Bi₂O₄Ra (C2/m), neutral vacant O site, O-rich | ML-r²SCAN+rVV10 | formation energy without structural relaxation 3.9 eV